| compound | functional | remark | work of separation [J m⁻²] |
|---|---|---|---|
| Ru2Si(001) (Pnma)/BaSe3(100) (P-421m) interface | ML-r2SCAN+rVV10 | this method failed a lab check | 2.22 |